These calculated values have been blurred a little, so none is exact.

Q: What is the approximate DFT-HSE06 metastable trap depth Ec − Et (+1/0) for C on Si's site next to a vacancy of O in alpha-quartz SiO2 (P3221) (remark: C_Si–v_O(0) may not be converged; C_Si–v_O(0) has rearranged away from the named sites)? A: 4.7 eV.
Turning to a Σ17(530) grain boundary in W, second form, with B in hole 1 and C in hole 2, the approximate DFT-r2SCAN mean segregation energy ΔE_seg per point defect amounts to -3.45 eV.
According to approximate PBE0, the binding energy (energy released on pairing) for La(Zr)^+1 + Ta(Zr)^+1 ⇌ (La(Zr)–Ta(Zr))^+2 for the Ta(Zr)-La(Zr) associate in monoclinic O2Zr (remark: the host may rearrange around La_Zr–Ta_Zr(+2); the host may rearrange around La_Zr(+1)) equals about 0.1 eV.
The approximate DFT-r2SCAN functional places the energy of the lowest-lying structure found with net charge -2 and pair distance 4.18 Å, referenced to the closest pair for the Zr(Hf)-C(O) associate in HfO2 (Pca2_1, orthorhombic) at 0.1 eV.
For a cubic RbAu(110)/tetragonal InGaSb2(100) [zincblende (110)] junction, we find the approximate r²SCAN+rVV10 with HSE06 band edges valence band offset of RbAu with respect to InGaSb2 to be 0.18 eV.
The approximate DFT-r2SCAN data give the Gibbs energy of GB segregation for vanadium solute in hcp Co at 850 K as about -0.2 eV.
We consider B on Mg's site next to Na on Mg's site in MgO (Fm-3m), for which the approximate PBE0 trap level Et − Ev (+1/0) is 0.48 eV.
